Surrogate-model predictions

K(110) [Im-3m] deposited on ZrB12(110) [Fm-3m]
functional: ML-r²SCAN+rVV10
work of separation W_sep: 1.48 J/m^2

Fm-3m LiH(100) on Cmcm BaZnOS(010)
functional: ML-r²SCAN+rVV10
work of separation W_sep: 0.29 J/m^2

RuAl(111) [Pm-3m] deposited on TaNi3(010) [Pmmn]
functional: ML-r²SCAN+rVV10
work of separation W_sep: 5.68 J/m^2

Au(100) [Fm-3m] deposited on PtCoO2(0001) [R-3m]
functional: ML-r²SCAN+rVV10
work of separation W_sep: 4.01 J/m^2

TiSi(110) [Pnma] deposited on Pt(111) [Fm-3m]
functional: ML-r²SCAN+rVV10
work of separation W_sep: 4.33 J/m^2

ThRh3(111) [Pm-3m] deposited on SrGeTeO6(0001) [P312]
functional: ML-r²SCAN+rVV10
remark: this method failed a lab check: work of separation
work of separation W_sep: 0.91 J/m^2

Nb5B6(010) [Cmmm] deposited on Hf2Si(001) [I4/mcm]
functional: ML-r²SCAN+rVV10
work of separation W_sep: 4.98 J/m^2

ZrGe(010) [Pnma] deposited on PtCoO2(0001) [R-3m]
functional: ML-r²SCAN+rVV10
work of separation W_sep: 5.39 J/m^2

Cmcm Hf3AlN(010) on P4/mbm Ta3B2(110)
functional: ML-r²SCAN+rVV10
work of separation W_sep: 5.76 J/m^2

Ba2In2O5(100) [Ima2] deposited on Cs2P3(111) [Fmmm]
functional: ML-r²SCAN+rVV10
work of separation W_sep: 0.98 J/m^2

Ta2Si(211) [I4/mcm] deposited on TiAl3(001) [I4/mmm]
functional: ML-r²SCAN+rVV10
work of separation W_sep: 3.83 J/m^2

Fd-3m SrPd2(100) on P-6m2 LiPd(0001)
functional: ML-r²SCAN+rVV10
work of separation W_sep: 2.11 J/m^2